| Formula | Space group | System | Functional | Remark | Formation energy in the 0 charge state with the Fermi level at the valence band maximum [eV] |
|---|---|---|---|---|---|
| Gd2(SiO3)3 | Pnma | Zr on Gd's site, in the growth that favours it most | ML-r2SCAN with HSE06 band edges | further charges may be stable | 1.72 |
| Sr2SiO4 | P21/c | N on O's site, in the growth that favours it most | ML-r2SCAN with HSE06 band edges | further charges may be stable | 1.81 |
| monoclinic YSc3Se6 | P2_1/m, monoclinic | Mg_{Sc}, in the growth that favours it most | ML-r2SCAN with HSE06 band edges | further charges may be stable | 0.57 |
| tetragonal Cu2MgSnS4 | I-42m, tetragonal | Li_{i}, in the growth that favours it most | ML-r2SCAN with HSE06 band edges | further charges may be stable | 1.50 |
| rhombohedral NaDySe2 | R-3m, rhombohedral | F_{Se}, in the growth that favours it most | ML-r2SCAN+rVV10 with HSE06 band edges | further charges may be stable | 1.29 |
| orthorhombic Al2AsP | Pmc2_1, orthorhombic | Vac_{Al}, in the growth that favours it most | ML-r2SCAN+rVV10 with HSE06 band edges | further charges may be stable | 3.70 |
| Fe1 O6 V2 | #60 | neodymium atom occupying an iron lattice site, in the growth that favours it most | ML-r2SCAN with HSE06 band edges | further charges may be stable | 2.18 |
| orthorhombic RbCu2VS4 | Ama2, orthorhombic | N_{S}, in the growth that favours it most | ML-r2SCAN with HSE06 band edges | further charges may be stable | 2.30 |
| orthorhombic CaAl2S4 | Cmc2_1, orthorhombic | Vac_{S}, in the growth that favours it most | ML-r2SCAN+rVV10 with HSE06 band edges | further charges may be stable | 1.70 |
| LuBiO3 | C2/c | C on Bi's site, in the growth that favours it most | ML-r2SCAN with HSE06 band edges | further charges may be stable | 3.53 |
| monoclinic MgGeAsP | Cc, monoclinic | O_{As}, in the growth that favours it most | ML-r2SCAN with HSE06 band edges | further charges may be stable | 2.71 |
| monoclinic ZnV2O6 | C2/m, monoclinic | antisite vanadium on the zinc sublattice, in the growth that favours it most | ML-r2SCAN with HSE06 band edges | further charges may be stable | 0.86 |
| orthorhombic Y2WO6 | Pmn2_1, orthorhombic | W_{i}, in the growth that favours it most | ML-r2SCAN with HSE06 band edges | further charges may be stable | 4.77 |
| monoclinic Sr2GaSiP | P2_1/m, monoclinic | C_{P}, in the growth that favours it most | ML-r2SCAN+rVV10 with HSE06 band edges | further charges may be stable | 2.06 |
| hexagonal NaCaBi | P-62m, hexagonal | Ca_{Na}, in the growth that favours it most | ML-r2SCAN with HSE06 band edges | further charges may be stable | 0.40 |
| Zn2SiO4 | Pnma | Pd on Zn's site, in the growth that favours it most | ML-r2SCAN with HSE06 band edges | further charges may be stable | 1.51 |
| tetragonal VO(AsO4) | P4/n, tetragonal | Li_{i}, in the growth that favours it most | ML-r2SCAN+rVV10 with HSE06 band edges | further charges may be stable | 0.80 |
| tetragonal Cd2TeSe | P-4m2, tetragonal | In_{Cd}, in the growth that favours it most | ML-r2SCAN+rVV10 with HSE06 band edges | further charges may be stable | 0.40 |
| orthorhombic Sr2In2O5 | Ima2, orthorhombic | F_{O}, in the growth that favours it most | ML-r2SCAN with HSE06 band edges | further charges may be stable | 0.93 |
| double perovskite La2MgGeO6 | - | Pr_{La}, in the growth that favours it most | ML-r2SCAN with HSE06 band edges | further charges may be stable | 0.36 |
| hexagonal InAs | P6_3mc, hexagonal | Tm_{In}, in the growth that favours it most | ML-r2SCAN+rVV10 with HSE06 band edges | further charges may be stable | 1.49 |
| CdV2O6 | C2/m | Mo on V's site, in the growth that favours it most | ML-r2SCAN with HSE06 band edges | further charges may be stable | 0.33 |
| BaSnO3 | Pm-3m | K on Ba's site, in the growth that favours it most | ML-r2SCAN with HSE06 band edges | further charges may be stable | 1.72 |
| tetragonal GeO2 | P4_2/nmc, tetragonal | Vac_{Ge}, in the growth that favours it most | ML-r2SCAN+rVV10 with HSE06 band edges | further charges may be stable | 8.12 |